Output of a DFT surrogate for materials that may not exist.

ML-HSE06 + SOC run on InxGa1−xAs (x = 0.1875)/AlxGa1−xP (x = 0.25) heterostructure on ZnSe(001) (remark: this method failed a lab check) finished: hole barrier from the first layer into the second = 0.55 eV